Approximate values from a learned model for real and hypothetical materials (not calculations):

## Al0.9375Ga0.0625As/In0.4375Ga0.5625As0.9375P0.0625 on GaAs(001)
ML-HSE06 + spin-orbit coupling results
remark: this method failed a lab check
hole barrier from the first layer into the second: -0.66 eV

## In0.4375Ga0.5625As/Si0.5Ge0.5 heterojunction grown on Si0.25Ge0.75(110)
ML-HSE06 + spin-orbit coupling results
remark: this method failed a lab check
hole barrier from the first layer into the second: 0.10 eV

## InAs0.9375P0.0625/In0.5625Al0.4375As heterojunction grown on InP(001)
ML-HSE06 + spin-orbit coupling results
remark: this method failed a lab check
hole barrier from the first layer into the second: 0.34 eV

## In0.875Ga0.125P/AlAs0.625Sb0.375 on GaAs(001)
ML-HSE06 + spin-orbit coupling results
remark: this method failed a lab check
hole barrier from the first layer into the second: -0.50 eV

## In0.5Al0.5As0.9375Sb0.0625/In0.3125Al0.6875Sb heterojunction grown on In0.25Al0.75Sb(001)
ML-HSE06 + spin-orbit coupling results
remark: this method failed a lab check
hole barrier from the first layer into the second: -0.22 eV

## AlAs/In0.0625Al0.5625Ga0.375As0.875P0.125 heterojunction grown on Ge(110)
ML-HSE06 + spin-orbit coupling results
remark: this method failed a lab check
hole barrier from the first layer into the second: -0.22 eV

## MgS/Al0.6875Ga0.3125Sb heterojunction grown on GaAs(110)
ML-HSE06 + spin-orbit coupling results
remark: this method failed a lab check
hole barrier from the first layer into the second: -2.49 eV

## In0.75Ga0.25As0.6875P0.3125/GaAs0.75Sb0.25 on InP(001)
ML-HSE06 + spin-orbit coupling results
remark: this method failed a lab check
hole barrier from the first layer into the second: -0.39 eV

## In0.5Ga0.5P/In0.4375Al0.3125Ga0.25P heterojunction grown on GaAs(001)
ML-HSE06 + spin-orbit coupling results
remark: this method failed a lab check
hole barrier from the first layer into the second: 0.17 eV

## Si0.125Ge0.875/Al0.25Ga0.75P heterojunction grown on GaAs(001)
ML-HSE06 + spin-orbit coupling results
remark: this method failed a lab check
hole barrier from the first layer into the second: 0.93 eV

## In0.0625Al0.1875Ga0.75As0.1875Sb0.8125/In0.1875Ga0.8125Sb heterojunction grown on In0.625Al0.375As(001)
ML-HSE06 + spin-orbit coupling results
remark: this method failed a lab check
hole barrier from the first layer into the second: -0.29 eV

## In0.125Al0.875As/MgSe heterojunction grown on AlAs0.6875Sb0.3125(001)
ML-HSE06 + spin-orbit coupling results
remark: this method failed a lab check
hole barrier from the first layer into the second: 1.61 eV

## In0.125Ga0.875As0.625P0.375/In0.6875Ga0.3125As heterojunction grown on GaAs0.9375Sb0.0625(001)
ML-HSE06 + spin-orbit coupling results
remark: this method failed a lab check
hole barrier from the first layer into the second: -0.33 eV

## AlAs0.75P0.25/In0.6875Ga0.3125P heterojunction grown on GaAs(001)
ML-HSE06 + spin-orbit coupling results
remark: this method failed a lab check
hole barrier from the first layer into the second: -0.23 eV

## GaAs0.4375Sb0.5625/Al0.75Ga0.25As0.6875Sb0.3125 on InP(001)
ML-HSE06 + spin-orbit coupling results
remark: this method failed a lab check
hole barrier from the first layer into the second: 0.49 eV

## GaAs/Zn0.5625Mg0.4375S heterojunction grown on GaAs(001)
ML-HSE06 + spin-orbit coupling results
remark: this method failed a lab check
hole barrier from the first layer into the second: 1.90 eV

## GaAs/Al0.1875Ga0.8125As0.5625P0.4375 heterojunction grown on ZnSe(001)
ML-HSE06 + spin-orbit coupling results
remark: this method failed a lab check
hole barrier from the first layer into the second: 0.25 eV

## GaAs/In0.0625Al0.4375Ga0.5P0.75Sb0.25 on In0.25Ga0.75As(001)
ML-HSE06 + spin-orbit coupling results
remark: this method failed a lab check
hole barrier from the first layer into the second: 0.16 eV

## CdSe0.875Te0.125/In0.375Al0.5625Ga0.0625As0.9375P0.0625 heterojunction grown on InAs(001)
ML-HSE06 + spin-orbit coupling results
remark: this method failed a lab check
hole barrier from the first layer into the second: -0.51 eV

## In0.75Ga0.25As0.625Sb0.375/In0.125Al0.5Ga0.375Sb on In0.875Al0.125As(001)
ML-HSE06 + spin-orbit coupling results
remark: this method failed a lab check
hole barrier from the first layer into the second: -0.13 eV

## InAs/In0.3125Ga0.6875Sb heterojunction grown on InP(001)
ML-HSE06 + spin-orbit coupling results
remark: this method failed a lab check
hole barrier from the first layer into the second: -0.83 eV

## CdS0.0625Se0.3125Te0.625/MgTe heterojunction grown on AlAs0.55Sb0.45(001)
ML-HSE06 + spin-orbit coupling results
remark: this method failed a lab check
hole barrier from the first layer into the second: 0.45 eV

## In0.125Al0.875N/In0.375Al0.625N heterojunction grown on AlN(0001)
ML-HSE06 + spin-orbit coupling results
remark: this method failed a lab check
hole barrier from the first layer into the second: -0.61 eV

## Si0.21875Ge0.78125/Si0.5625Ge0.4375 heterojunction grown on GaP(001)
ML-HSE06 + spin-orbit coupling results
remark: this method failed a lab check
hole barrier from the first layer into the second: 0.37 eV